Estimates for ideal, clean interfaces

estimated r2SCAN+rVV10 predicts that Re(0001) on Ta2Si(101) (CuAl2 structure) (remark: this method has passed no lab check, and failed one on pairs that react) has a separation work of 4.9 J/m2. estimated r2SCAN+rVV10 gives pyrochlore Bi2Ru2O7(110) on a tetragonal ZrS(001) substrate an ideal work of separation (W_sep) of 2.2 J/m2.